Estimated by a model fitted to DFT

ML-estimated DFT-HSE06 run on monoclinic HfO2, titanium dopant on a hafnium site next to a vanadium interstitial (remark: shallow levels aren't counted) finished: (+3/+2) thermodynamic transition level above the valence band edge = 2.5 eV